Surrogate-model predictions

ML-estimated HSE06 predicts that the Cl_i defect and Cu substituting for Ga on neighbouring sites in zinc-blende GaAs (space group F-43m) (remark: shallow levels aren't counted) has a E(0/-1) − E_VBM of 0.23 eV.
surrogate HSE06 predicts that the 1NN complex of the Ni interstitial with Hf at a site normally held by La in rhombohedral LaAlO3 (space group R-3c) (remark: shallow levels aren't counted) has a ε(0/-1) − E_V of 5.17 eV.
ML-estimated r2SCAN gives vacancy-mediated Ga diffusion in TiC (space group Fm-3m) (rock-salt, on C's site, paired with a vacancy of C) a diffusion barrier of 4.63 eV.
estimated HSE06 predicts that the O_C-Te_C complex in 4H-SiC has a binding energy with pair and constituents neutral of 1.34 eV.